Output of a DFT surrogate (not first-principles results)

Task: estimate the ML-DFT-r2SCAN result for the (103) surface of CsPb26S26F (space group I4mm).
Answer: surface energy 0.29 J/m2

Task: estimate the ML-DFT-r2SCAN result for a (111) slab of MnTa2W (space group Fm-3m).
Answer: surface energy 3.29 J/m2

Task: estimate the ML-DFT-r2SCAN result for a (131) slab of BaCa3Mg8Te12 (space group Cmmm).
Answer: surface energy 0.35 J/m2

Q: What does ML-DFT-r2SCAN give for a (211) slab of PtSbTi6 (space group Pm-3)?
A: The surface energy is 1.94 J/m2.

Task: estimate the ML-DFT-r2SCAN result for a (130) slab of Pd5Pt6Sb (space group Immm).
Answer: surface energy 1.57 J/m2

Q: What does ML-r²SCAN+rVV10 give for a (010) slab of Bi2Mg (space group Cmcm)?
A: The surface energy is 0.42 J/m2.

Task: estimate the ML-r²SCAN+U result for a (110) slab of CaFeMoO4 (space group Pmc21).
Answer: surface energy 1.32 J/m2

Task: estimate the ML-DFT-r2SCAN result for a (110) slab of Mg3NbO5 (space group P1).
Answer: surface energy 1.16 J/m2

Q: What does ML-r²SCAN+rVV10 give for a (100) slab of C18H8F6N2 (space group P21/c)?
A: The surface energy is 0.11 J/m2.

Task: estimate the ML-DFT-r2SCAN result for a (11-3) slab of Ag16Ca7Ge8S32Sn (space group Cm).
Answer: surface energy 0.42 J/m2

Task: estimate the ML-DFT-r2SCAN result for the (101) surface of BaIrCd (space group Pnma).
Answer: surface energy 0.54 J/m2

Task: estimate the ML-DFT-r2SCAN result for a (-112) slab of Hf4IrZn (space group P1).
Answer: surface energy 1.95 J/m2